Estimated by a model fitted to DFT

Within ML-r2SCAN+rVV10, AgI(110) [F$\bar{4}$3m]/SnO$_{2}$(100) [P4$_{2}$/mnm] is found to have an interface separation energy of 0.5 J/m^2.
Nb$_{2}$O$_{5}$(001) [C2/c]/Ag$_{2}$GeO$_{3}$(011) [P2$_{1}$2$_{1}$2$_{1}$] was studied in ML-r2SCAN+rVV10, where its interface separation energy equals 0.9 J/m^2.
Within ML-r2SCAN+rVV10, Na(111) [Im$\bar{3}$m]/Re(10$\bar{1}$1) [P6$_{3}$/mmc] is found to have an interface separation energy of 1.6 J/m^2.
Within ML-r2SCAN+rVV10, Fm-3m Cu(100) on Pm-3m ScRh3(110) is found to have an interface separation energy of 3.4 J/m^2.
Within ML-r2SCAN+rVV10, NiSi(001) [Pnma]/BaS(100) [Fm$\bar{3}$m] (remark: this method failed a lab check: work of separation) is found to have an interface separation energy of 1 J/m^2.
Within ML-r2SCAN+rVV10, Fm-3m Pd(111) on P63/mmc V2AlC(0001) is found to have an interface separation energy of 5.4 J/m^2.
Within ML-r2SCAN+rVV10, Nb$_{3}$Sn(100) [Pm$\bar{3}$n]/Cs$_{2}$SnCl$_{6}$(100) [Fm$\bar{3}$m] (remark: this method failed a lab check: work of separation) is found to have an interface separation energy of 0.5 J/m^2.
Within ML-r2SCAN+rVV10, NbAs(001) [I4$_{1}$md]/MoO$_{2}$(100) [P2$_{1}$/c] is found to have an interface separation energy of 3.2 J/m^2.